# Predictions of a model fitted to DFT for possibly hypothetical materials (not simulated directly)

ML-PBEsol predicts that Ce3O3N2 (P-1) has a G of 57 GPa. ML-r2SCAN+rVV10 gives the interface between Pt3Sn (111) and Ta2Si (101) (CuAl2 structure) (remark: this method failed a lab check) a separation work of 4.20 J m⁻². ML-r2SCAN predicts that Si2O3F2 (P6mm, #183) has a bulk modulus K of 27.5 GPa. ML-r2SCAN gives Li2CdAl4Te8 (C2) an estimated bandgap of 2.35 eV. ML-r2SCAN with HSE06 band edges gives a C_i center in C3H3BrN2 (P21/c, #14) (in the growth that favours it most) (remark: further charges may be stable) a formation energy (E_F = E_g/2) of 3.54 eV. ML-r2SCAN predicts that a dilute Mo solute in Co (Pm-3n) has a heat of solution ΔH_sol from the pure element of 0.57 eV. ML-r2SCAN predicts that a (1 1 0)-oriented surface of AgHg2BS4 (Pmn21, #31) (from the bulk band edges) has an ionisation energy of 5.82 eV. ML-r2SCAN predicts that Sr3La3Y2Bi6Pd4 (P-3m1, #164) has a bare plasma frequency ω_pl of 1.84 eV. ML-r2SCAN predicts that 24.1La2O3·48.3SiO2·13.8Y2O3·13.8ZrO2 glass (remark: a learned potential made the glass) has a total dielectric constant (electronic + ionic) of 15.9. ML-r2SCAN predicts that a film of crystalline HfZrC2 on a-Al2O3, interfacial oxygen 2 nm⁻² (remark: a learned potential made the glass) has an unrelaxed work of adhesion of 3.19 J m⁻². ML-r2SCAN gives KMgB3O6 (C2221) a high-frequency dielectric constant of 2.32. ML-r2SCAN gives the (0001) surface of AgV3O8 (P-3m1) an ionisation energy of 6.44 eV. ML-r2SCAN+U gives a (1 1 2)-oriented surface of Tl2V3Cr2SO14 (C2/c, #15) (from the bulk band edges) an ionisation energy of 6.83 eV. ML-r2SCAN+U gives MgMn2Si3Br6F12 (R-3, #148) (remark: without LO-TO splitting) a highest-frequency Γ mode without LO–TO splitting of 822 1/cm. ML-r2SCAN+rVV10 gives SiO2 (101) (P41212) on top of face-centered cubic Pt (100) (remark: this method failed a lab check) an ideal work of separation (W_sep) of 2.29 J m⁻². ML-r2SCAN gives a V_Sc^{0} center in Sc8C3OS3 (R-3m, #166) (Sc-rich) an E_f of 3.19 eV. ML-RPBE predicts that a (0 1 0)-oriented surface of PdCrSe3 (Pm, #6) has an E_ads(N) from RPBE of 1.52 eV. ML-r2SCAN+rVV10 gives β-Ta2N (0001) on top of B1 MgO (100) (remark: this method failed a lab check) an ideal work of separation (W_sep) of 1.17 J m⁻². ML-r2SCAN with HSE06 band edges predicts that a TaCr2/c-BN (001) Schottky junction (remark: this method failed a lab check) has an electron Schottky barrier of 3.19 eV. ML-r2SCAN predicts that a (1 1 0)-oriented surface of CrHf15O32 (P1, #1) has an ionisation energy of 5.58 eV. ML-r2SCAN+rVV10 predicts that the interface between Tl (0001) and Si3N4 (0001) (α-silicon nitride structure) (remark: this method failed a lab check) has a separation work of 0.79 J m⁻². ML-r2SCAN+U gives the Ga–V antisite pair in Ga2V4O13 (P21/c, #14) (charge: 0) a defect formation energy E_form of a closely spaced antisite pair of 1.66 eV. ML-r2SCAN+rVV10 on a learned potential's paths predicts that P vacancy migration in AgGa3P2Se2 (P-4m2, #115) (ion charge: 2, path: the easiest) has a migration energy of 1.30 eV. ML-r2SCAN gives Hf3MnIr2 (P63, #173) an electron-phonon resistivity at 300 K of 62 micro-ohm cm. ML-PBEsol gives a (0 0 1)-oriented surface of Ca4Pt2In5 (P2/m, #10) an electron work function of 3.57 eV. ML-PBEsol predicts that La4PdIn3 (P4/mmm, #123) has an electron-phonon resistivity at 300 K of 70 micro-ohm cm. ML-r2SCAN gives Ti5S8 (P-3m1, #164) an average linear thermal expansion coefficient at 300 K of 13.3 ×10⁻⁶ K⁻¹. ML-r2SCAN+rVV10 predicts that a (11-20)-oriented surface of ordered Cd0.8Mg0.2O (R3m, #160) has an ionisation energy of 5.81 eV. ML-r2SCAN gives the Pd–Bi antisite pair in LaPdBi (P63/mmc, #194) (charge: 0) a defect formation energy E_form of a closely spaced antisite pair of 2.66 eV. ML-r2SCAN gives YNi3 on Si(001) an interface energy E_int of -0.52 J m⁻². ML-r2SCAN gives In4B6O15 (R3, #146) a CBM effective mass of 0.55 mₑ. ML-r2SCAN+rVV10 with HSE06 band edges gives tetragonal Zn3P2 (100) with a CuAu-I-type MnPt (001) overlayer, lattice match 2 (remark: this method failed a lab check) an electron Schottky barrier of 0.81 eV.